Machine-learning estimates, not calculations

fluorite CaF2, P on F's site next to interstitial N | ML-predicted HSE06 (remark: shallow levels aren't counted) | transition level for +1/0 relative to the VBM: 4.53 eV
monoclinic HfO2, Na_Hf-H_i complex | ML-estimated HSE06 (remark: shallow levels aren't counted) | transition level above valence band (-2/-4): 4.88 eV
β-Si3N4, Mg on Si's site next to Zr on Si's site | ML-predicted HSE06 | charge-conserving binding energy for Mg_Si(-2) + Zr_Si(0) → Mg_Si–Zr_Si(-2): 0.06 eV
ZnTe (F-43m), interstitial Fe atom in the +1 charge state, zinc-blende | ML-estimated HSE06 | migration barrier: 0.41 eV
bixbyite In2O3, substitutional La on the In sublattice paired with a vacancy on the O site | estimated HSE06 | binding energy of the +2 complex: 0.1 eV
diamond-cubic Ge, nearest-neighbor pair of a lithium interstitial and copper replacing a germanium atom | ML-HSE06 | neutral binding energy: 1.31 eV
rutile GeO2, 0 state of S in interstitial configuration | surrogate HSE06 | migration enthalpy: 0.98 eV
diamond cubic Si, interstitial Ni atom in the first coordination shell of interstitial N | surrogate HSE06 (remark: shallow levels aren't counted) | thermodynamic charge transition level (+1/0) from the valence band: 0.5 eV
MoS2 (P63/mmc), migration of interstitial In, bulk 2H, charge +3 | ML-predicted HSE06 | long-range migration barrier: 1.28 eV
AlAs (F-43m), 0 state of Sn(i), zinc-blende | surrogate HSE06 | migration barrier: 0.88 eV
MgO (Fm-3m), rhenium on the magnesium site next to a cobalt interstitial | estimated HSE06 | binding energy (positive if they attract) (Fermi level at the valence band's top): -3.17 eV
wurtzite GaN (P63mc), one Li atom in place of a host Ga atom paired with one Ga atom in place of a host N atom at nearest-neighbour distance | ML-estimated HSE06 (remark: shallow levels aren't counted) | transition level for -1/-2 relative to the VBM: 3.13 eV
HfSiO4 (I41/amd), Te atom at an interstitial site in the 0 charge state, zircon-type | ML-estimated HSE06 | energy barrier for diffusion (excluding formation): 0.33 eV
β-Ga2O3, C_i-Li_i complex | ML-estimated HSE06 (remark: shallow levels aren't counted) | transition level below conduction band (+2/+1): 1.42 eV
Y3Al5O12, O-site Se with an adjacent O vacancy in the 0 charge state, garnet | ML-predicted HSE06 | long-range migration barrier: 3.79 eV
CuAu-type InGaAs2, substitutional Hf on the In site as a nearest neighbour of the Nb-on-In substitution, an ordered alloy | ML-predicted HSE06 | binding energy with the Fermi level at the valence band's top: -0.5 eV
cubic BN, nearest-neighbor pair of a Cu interstitial and a Cl atom at an interstitial site | ML-predicted HSE06 | binding energy (attraction positive) for Cl_i(-1) + Cu_i(0) → Cl_i–Cu_i(-1): 1.33 eV
BAs, Nb_B with a neighbouring V_B carrying total charge -2, zinc-blende | estimated HSE06 | kinetic barrier to long-range diffusion: 3.67 eV
ZrO2 (P42/nmc), Nb(i) carrying total charge +3, tetragonal | surrogate r2SCAN | energy barrier for diffusion (excluding formation): 2.29 eV
zinc-blende SiGe, one H atom in an interstitial position as a nearest neighbour of H at a site normally held by Si, an ordered alloy | estimated HSE06 (remark: shallow levels aren't counted) | transition level for -1/-2 relative to the VBM: 0.53 eV
InGaZnO4 (P2/m), 1NN complex of La substituting for In with a single Fe interstitial, an ordered alloy | estimated HSE06 (remark: shallow levels aren't counted) | +2/+1 level, VBM-referenced: 1.69 eV
bulk 2H-WS2, nearest-neighbour configuration of Ba at a site normally held by W and the Ca-on-W substitution | ML-predicted HSE06 (remark: shallow levels aren't counted) | energy of the -1/-2 transition above the valence band top: 0.91 eV
3C-GaP, complex of Mg substituting for Ga and a vacancy on the P site | ML-estimated HSE06 | binding energy (positive if they attract) (Fermi level at mid-gap): 0.99 eV
diamond, nearest-neighbour configuration of substitutional In on the C site and the H interstitial | ML-predicted HSE06 (remark: shallow levels aren't counted) | transition level below conduction band (0/-1): 0.72 eV
sapphire (Al2O3), W occupying one Al site in the first coordination shell of a single Si atom replacing Al | ML-estimated HSE06 | binding energy of the neutral pair: 1.8 eV
Hf0.5Zr0.5O2 in hafnia's polar orthorhombic form, with Hf and Zr in alternate (001) planes, one Ca atom in place of a host Zr atom immediately neighbouring N on the O sublattice | ML-estimated HSE06 | binding energy when E_F lies at the conduction band's bottom: -0.63 eV
3C-SiC, Cl on C's site next to O on C's site | ML-predicted HSE06 (remark: shallow levels aren't counted) | +5/+3 ionization level above the VBM: 0.39 eV
Si2N2O (Cmc21), Li on Si's site next to a vacancy of O | surrogate HSE06 | binding energy of the -3 complex: 1 eV
hexagonal La2O3, Ca-on-La substitution as a nearest neighbour of one C atom in place of a host O atom | surrogate HSE06 (remark: shallow levels aren't counted) | -2/-3 level, VBM-referenced: 3.91 eV
zircon (ZrSiO4), B_Zr substitution next to a vacant O site | ML-predicted HSE06 (remark: shallow levels aren't counted) | transition level for +1/-1 relative to the VBM: 4.2 eV
rhombohedral LaAlO3 (R-3c), 1NN complex of Zr substituting for Al with one P atom in place of a host O atom | ML-estimated HSE06 (remark: shallow levels aren't counted) | +4/+2 level relative to the VBM: 1.73 eV
alpha-quartz SiO2, nearest-neighbour configuration of Na substituting for Si and a single H interstitial | ML-estimated HSE06 | binding energy (positive if they attract) (Na_Si(0) + H_i(+1) → Na_Si–H_i(+1)): 2.29 eV